Thanks — so Fe$_{0.8742}$Co$_{0.0558}$O (#166) has an ML-estimated fundamental gap of 1.4 eV, right?

Per our discussion, Nb$_{2}$O$_{13}$S$_{0.8}$Se$_{3.2}$ has an ML-estimated band gap of 4.76 electron-volts.

Note that the room-temperature ML-estimated fundamental gap of RbSrCClO$_{3}$ is 6.63 eV.

Short answer: ML-estimated band-gap energy of MnCd$_{2}$Se$_{3}$ is 1.6 electronvolts.

Just to confirm, the room-temperature ML-estimated band gap of Zn$_{0.2}$Hg$_{0.8}$S is 1.22 eV.

In what follows, the ML-estimated fundamental gap of Sn$_{0.94}$In$_{0.06}$O$_{2}$ is taken as 3.8 eV.

Nominal ML-estimated energy gap of Na$_{2}$ZnSnTe$_{4}$: 1.16 eV

In Zn$_{0.98}$Fe$_{0.02}$O the ML-estimated band-gap energy is 3.6 eV at room temperature.

As for Ni$_{0.9}$Co$_{0.1}$PS$_{3}$, its ML-estimated band gap is 1.06 electron volts.

Table 1. Selected properties of Ca$_{2}$TiSe$_{2}$S$_{2}$. ML-estimated band gap E_g: 1.34 electronvolts

Subject: NbPO4 ML-estimated forbidden gap
Hi, the value is 3.0 eV.

pretty sure the ML-estimated band gap of NaInSe$_{1.74}$S$_{0.26}$ (#166) is 2.5 eV